ML estimates for materials that may not exist (not calculations).

compound	space group	system	method	remark	result
Cu2Al2TeSe3	C2	Si on Se's site, in the growth that favours it most	ML-r2SCAN with HSE06 band edges	further charges may be stable	formation energy with the Fermi level at midgap 2.17 eV
As2O2S	C2/m, No. 12	Se incorporated on the O sublattice, at the allowed chemical potentials that minimize its formation energy	ML-r2SCAN+rVV10 with HSE06 band edges	further charges may be stable	formation energy with the Fermi level at midgap 0.69 eV
calcium gallate	Pnma, No. 62	Cu incorporated on the Ca sublattice	an ML model of the study of a defect (r2SCAN, against HSE06's band edges, with one trapped carrier's self-interaction removed)	further charges may be stable	ΔHf of the defect at EF = E_VBM + Eg/2 in its most favorable growth limit 0.74 eV
CaAl2O4	Pna21	Al vacancy, in the growth that favours it most	ML-r2SCAN with HSE06 band edges	further charges may be stable	formation energy with the Fermi level at midgap 3.76 eV
Cd4Al6TeO16	I-43m	O vacancy, in the growth that favours it most	ML-r2SCAN with HSE06 band edges	further charges may be stable	formation energy with the Fermi level at midgap 1.99 eV
Nb2Mo3O14 (niobium molybdenum oxide)	Pmn21, No. 31	Mo self-interstitial, at the allowed chemical potentials that minimize its formation energy	ML-r2SCAN with HSE06 band edges	further charges may be stable	formation energy with the Fermi level at midgap -1.77 eV
Sn3WO6 (tin tungsten oxide)	C2/c, No. 15	H in an interstitial position	an ML model of the study of a defect (r2SCAN+rVV10, against HSE06's band edges)	further charges may be stable	ΔHf of the defect at EF = E_VBM + Eg/2 in its most favorable growth limit 0.76 eV
Ba2Pm2O5	P21/c	Ba on Pm's site, in the growth that favours it most	ML-r2SCAN with HSE06 band edges	further charges may be stable	formation energy with the Fermi level at midgap 0.20 eV